Wherever a method is named below, the value is a machine-learned estimate of what it would give, not a calculation or measurement. Some random noise has been added.

With surrogate r2SCAN meta-GGA, the segregation energy (final minus initial energy as the dopant leaves the semiconductor interior for the best interface site) for a single nitrogen interstitial at the NbIr (relaxed from COD 2310164)/SiGe(001) interface (remark: an idealized interface) is about -2.35 eV.
Q: What is the surrogate HSE06 hybrid DFT pair binding energy (isolated defects minus complex) for neutral pair from neutral constituents for F incorporated on the O sublattice neighboring B at an interstitial site in monoclinic zirconium dioxide? A: -0.4 eV.
As for In substituting for Si adjacent to Re substituting for Si in zinc-blende Si0.5Ge0.5 (long-range-ordered alloy), the binding energy (positive if they attract) (between neutral defects) with surrogate HSE06 hybrid DFT comes out at 0.5 eV.
The surrogate HSE06 hybrid DFT prediction for the binding energy of the added interstitial of diamond cubic Si (Fd-3m, No. 227) containing an interstitial iron atom attached to the dopant-decorated vacancy Al2V (remark: all defects neutral) is about 2.7 eV.
Result for silicon-site aluminum adjacent to germanium-site hafnium in zinc-blende Si0.5Ge0.5 (alloy in an ordered configuration), surrogate HSE06 hybrid DFT level, binding energy (positive if they attract) (between neutral defects): -0.3 eV.
For substitutional aluminum at the Si(001) face beneath a layer of TaNi3 (remark: an idealized interface), the interface segregation energy (referenced to the dopant inside the semiconductor, negative if the best interface site attracts it) at the surrogate r2SCAN meta-GGA level of theory is -1.3 eV.
Note that the surrogate HSE06 hybrid DFT Eb (neutral defects, energy released on pairing) for a nearest-neighbor Ni_{i}–Mn_{i} pair in antiferrodistortive TiSrO3 is about 0.83 eV.
